Crystal  Space group  Method  Result
Sc₃NS₃  Pnma, #62  ML-r2SCAN  ZPVE 50.3 meV per atom
Ta2Ni3Pd4  C2/m  ML-r2SCAN  ε_2^inter(1.25 eV) 31.5
Nb2Zn7Ga8PdRu14  R3  ML-r2SCAN  specific heat at constant volume at 298 K 0.274 J/g·K
CaMn3(P2O7)2  P21/c  ML-r2SCAN  predicted direct band gap 3.69 eV